formula & space group & functional & result \\
\hline
BaCl$_{6}$Sn & Cmme & ML-r2SCAN meta-GGA & electron density of states mass 0.70 m_e \\
Y7Ni6Sb6HPd3 & R-3m & ML-r2SCAN meta-GGA & resistivity times mean free path along best axis 27.3 ×10⁻¹⁶ Ω m² \\
Mn$_{3}$Ni$_{2}$ & P6$_{3}$/mmc & ML-r2SCAN meta-GGA & hydrostatic bulk modulus 125 GPa \\
Sc6MnGe2S14 & P3 & ML-r2SCAN meta-GGA & elastic constant (C12) 43 GPa \\